{"compound": "PrTaGe", "space_group": "R-3m", "method": "ML-r2SCAN+rVV10", "B_0 [GPa]": 93}
{"compound": "Ca4ZnO5", "space_group": "C222", "method": "ML-DFT-r2SCAN", "electronic dielectric permittivity ε_el (r2SCAN meta-GGA)": 3.74}
{"compound": "Fd-3m MgAl2O4(110) on Cmce BaSiN2(010)", "method": "ML-r2SCAN+rVV10 with HSE06 band edges", "valence band lineup (MgAl2O4 measured from BaSiN2) [eV]": -4.26}
{"compound": "Sc2Ga2Te", "space_group": "R-3m", "method": "ML-DFT-r2SCAN", "heat of formation [eV/atom]": -0.90}